Rough figures, taken from calculations and perturbed at random

* beta-Ga2O3 (C2/m), substitutional chlorine on the oxygen sublattice next to chlorine replacing an oxygen atom: approximate HSE06 binding energy for all-neutral constituents -0.91 eV
* wurtzite GaN (P63mc), As_N-Be_Ga complex: approximate HSE06 (remark: As_N–Be_Ga can rearrange into a lower defect) binding energy at E_F = mid-gap 0.06 eV
* HfZrO4 (Pc), O vacancy paired with the O vacancy, an ordered alloy: approximate HSE06 binding energy of the pair in charge state 0 0.22 eV
* monoclinic HfO2, Lu on Hf's site next to Zr on Hf's site: approximate HSE06 binding energy for all-neutral constituents 0.01 eV